Approximate values from a learned model for real and hypothetical materials (not simulated directly)

Calculations on the interface of β-(AlₓGa₁₋ₓ)₂O₃ (x = 0.75) with β-(AlₓGa₁₋ₓ)₂O₃ (x = 0.625), strained to β-Al₀.₇₅In₀.₅Ga₀.₇₅O₃ (010) with an ML model of a dielectric-dependent hybrid+SOC (remark: this method failed a lab check) yield an E_v(β-Al₁.₅Ga₀.₅O₃) - E_v(β-Al₁.₂₅Ga₀.₇₅O₃) of -0.1 eV.

Calculations on Pb(001) on Ta-ended Ta2N(0001) (ε-Fe2N structure) with ML-r2SCAN+rVV10 (remark: this method failed a lab check) yield a W_sep of 2.6 J/m2.

Calculations on the interface of Al₀.₅₆₂₅Ga₀.₄₃₇₅As₀.₀₆₂₅Sb₀.₉₃₇₅ with Sn, strained to In₀.₃₇₅Al₀.₆₂₅As (001) with ML-HSE06+SOC (remark: this method failed a lab check) yield an E_c(Sn) - E_c(Al₀.₅₆₂₅Ga₀.₄₃₇₅As₀.₀₆₂₅Sb₀.₉₃₇₅) of -0.2 eV.

Calculations on MgSe (P6₃mc) with ML-HSE06+D3 yield a formation enthalpy of -1.4 eV/atom.

With ML-r2SCAN, we obtain for IrMo deposited on a-ZrO₂, interfacial oxygen 7 nm⁻² (remark: a learned potential made the glass) a work of adhesion W_ad for rigid separation of 2.9 J/m2.

With ML-r2SCAN with HSE06 band edges, we obtain for diamond(110) with a ZrNi₂Si₂ overlayer (remark: this method failed a lab check) a Schottky barrier height for electrons of 4.3 eV.

With ML-r2SCAN+rVV10, we obtain for a RuO₂(100)/HfTe₃(001) stack (remark: this method failed a lab check) a W_sep of 0.4 J/m2.

With ML-r2SCAN, we obtain for a-S₅₀Sn₉Zr₄₁ (remark: a learned potential made the glass) a static dielectric constant ε_0 of 24.